Machine-learned estimates follow: all values approximate what the named method would give, and none is a calculation or measurement. Some random noise has been added.

For a substitutional fluorine dopant next to interstitial palladium in diamond cubic Si, we find the ML-predicted HSE complex binding energy (neutral defects, positive if bound) to be about 2.95 eV.
With exchange and correlation described by ML-predicted r²SCAN+rVV10, the film-substrate work of separation (including relaxation, with the impurity remaining on the surface where it is more stable) for Ag (111) on WB (112) with 4.3 chlorine atoms per square nanometre where the two meet (remark: this method has passed no lab check, and failed one on pairs that react) is 1.1 J/m2.
In ML-predicted HSE, the E_bind (neutral defects, energy cost of separating the pair) associated with the tantalum–antimony complex (Ta_i–Sb_As) in B3 AlAs is about 0.3 eV.
The ML-predicted r²SCAN prediction for the bulk-to-interface transfer energy (dopant energy at the best interface site minus that in the semiconductor) of the iron interstitial at the interface of Si (001) with an overlayer of RhGa (remark: an idealized interface) is -2.36 eV.
For a system consisting of titanium at an interstitial site at an interface site in the V/Ge (001) stack (remark: an idealized interface), the ML-predicted r²SCAN segregation energy (final minus initial energy as the dopant leaves the semiconductor interior for the best interface site) is -2.90 eV.
Within ML-predicted HSE, the binding energy (positive if they attract) (between neutral defects) for the P-Ti pair (P_Si–Ti_i) in Si-I comes to 1.0 eV.
The binding energy (positive if they attract) (between neutral defects) that ML-predicted HSE assigns to Be on Si's site next to O on C's site in 3C-SiC (F-43m) is 4.3 eV.
For the V<sub>Ge</sub>–O<sub>i</sub> pair in zinc-blende Si<sub>0.5</sub>Ge<sub>0.5</sub> (long-range-ordered alloy), the association energy (> 0 is attractive) for neutral defects expected from ML-predicted HSE is 1.6 eV.
Based on ML-predicted r²SCAN, the relaxed work of separation for a film of Ag (001) on Al-terminated Ti2AlC (0001) with 8.3e14 sulfur atoms per square centimetre at the interface (remark: not checked against measurements) is estimated at about 0.5 J/m2.
ML-predicted r²SCAN interface segregation energy (referenced to the dopant inside the semiconductor, negative if the best interface site attracts it) for one carbon atom in place of a host Si atom at the Si (110) face beneath a layer of NiSi2 (fluorite type) (remark: an idealized interface): about 0.1 eV.
For the binding energy (positive if they attract) (between neutral defects) for Ni on Ge's site next to interstitial Mn in zinc-blende SiGe (F-43m, an ordered alloy), the ML-predicted HSE value is 2.02 eV.
ML-predicted HSE full dissociation energy (cost of separating the cluster into a vacancy and individual dopants, all neutral) for the vacancy-centred Sb3TeV cluster in diamond cubic elemental silicon: 7.6 eV.
